Learned estimates of DFT results (not first-principles results)

Formula & Theory & Remark & Valence band step from the second layer to the first layer [eV] \\
\hline
La0.5Bi0.5Al0.5Sc0.5O3/SrSnO3 on PbSnO3(001) & an ML model of a dielectric-dependent hybrid+SOC & this method failed a lab check & 1.11 \\
junction between β-AlGaO3 and β-(Al0.375Ga0.625)2O3, strained to β-Al0.5Ga1.5O3 (001) & an ML model of a dielectric-dependent hybrid+SOC & this method failed a lab check & -0.05 \\
junction between Sr0.5Ca0.5SnO3 and K0.5Ag0.5Ta0.75Nb0.25O3, strained to Y0.5Bi0.5ScO3 (001) & an ML model of a dielectric-dependent hybrid+SOC & this method failed a lab check & -0.91 \\
junction between K0.5Ag0.5NbO3 and Sr0.5Pb0.5Sn0.75Ge0.25O3, strained to SrTiO3 (001) & an ML model of a dielectric-dependent hybrid+SOC & this method failed a lab check & -0.21 \\
junction between Ba0.5Sr0.5TiO3 and InGaO3, strained to Ca0.5Pb0.5HfO3 (001) & an ML model of a dielectric-dependent hybrid+SOC & this method failed a lab check & 0.37 \\
junction between β-(Al0.75Ga0.25)2O3 and β-AlIn0.25Ga0.75O3, strained to β-Al1.25Ga0.75O3 (010) & an ML model of a dielectric-dependent hybrid+SOC & this method failed a lab check & -0.09 \\
junction between KTa0.5Sb0.5O3 and YSc0.75In0.25O3, strained to PrScO3 (001) & an ML model of a dielectric-dependent hybrid+SOC & this method failed a lab check & -0.30 \\
junction between LaGa0.75Sc0.25O3 and K0.5Ag0.5Nb0.75Sb0.25O3, strained to SrSnO3 (001) & an ML model of a dielectric-dependent hybrid+SOC & this method failed a lab check & -0.17 \\
junction between β-AlGaO3 and β-(In0.25Ga0.75)2O3, strained to β-Al0.75Ga1.25O3 (010) & an ML model of a dielectric-dependent hybrid+SOC & this method failed a lab check & -0.11 \\
junction between LaGa0.25Sc0.75O3 and LaAl0.25Lu0.75O3, strained to LaInO3 (001) & an ML model of a dielectric-dependent hybrid+SOC & this method failed a lab check & -0.34 \\
junction between SrZr0.25Hf0.75O3 and La0.5Y0.5ScO3, strained to Y0.5Bi0.5ScO3 (001) & an ML model of a dielectric-dependent hybrid+SOC & this method failed a lab check & -0.58 \\
junction between AgTaO3 and Ba0.5Sr0.5Zr0.75Sn0.25O3, strained to PbSnO3 (001) & an ML model of a dielectric-dependent hybrid+SOC & this method failed a lab check & 1.07 \\